Machine-learning estimates, not calculations

| formula | system | functional | remark | E(+/0) - E_VBM [eV] |
|---|---|---|---|---|
| baddeleyite-type HfO₂ | beryllium atom occupying a hafnium lattice site paired with a magnesium atom occupying a hafnium lattice site | ML-estimated HSE06 | shallow levels aren't counted | 0.56 |